Provenance: each value below was estimated by a machine-learned model emulating the named method, and none was calculated or measured. Some random noise has been added.

If you need the segregation energy per dopant atom for interstitial O placed at the V<sub>3</sub>Ge (relaxed from COD 1538974)-on-SiGe(110) interface (remark: an idealized interface), ML-r²SCAN gives -1.2 eV.
Question: For a film of Cr(110) on MgO(001) (rock salt structure) with 8.8e14 atoms/cm² of O at the interface (remark: this method failed a lab check: a work of adhesion's change between two substrates), what is the relaxed work of separation in ML-r2SCAN+rVV10? Answer: about 0.6 J/m².
Here the interfacial segregation energy for a single H interstitial at an interface site in the Mo<sub>3</sub>Si (A15)/Ge(111) stack (remark: an idealized interface) is given by ML-r²SCAN as about -1.2 eV.
For interstitial N next to interstitial W in anatase TiO2 (I41/amd), we find the ML-HSE binding energy (positive if bound) for neutral defects to be 3.9 eV.
For the Sc interstitial at the Si(100) face beneath a layer of MoN (rock salt) (remark: an idealized interface), ML-r²SCAN gives the minimum segregation energy (interface minus semiconductor interior, at the most favourable site) as -2.5 eV.
We consider the Lu<sub>2</sub>O<sub>3</sub>/Ge(100) interface with B substituting for Ge (remark: an idealized interface; a learned potential made the glass), for which the ML-r²SCAN segregation energy (energy change on moving the dopant from inside the semiconductor to its most stable interface site) is -2.0 eV.
